Rough figures, taken from calculations and perturbed at random

## zinc-blende GaAs (F-43m), Cu on Ga's site next to interstitial Li
approximate HSE06 hybrid DFT results
pair binding energy ((Cu(Ga)-Li(i))[-] from Cu(Ga)[2-] + Li(i)[+], energy cost of separating the pair): 1.01 eV